Estimated by a model fitted to DFT

We ran ML-predicted r²SCAN+rVV10 on AlP(100) (F-43m)/KI(100) (Fm-3m) and found that its work of separation (WoS) is 0.46 J/m^2.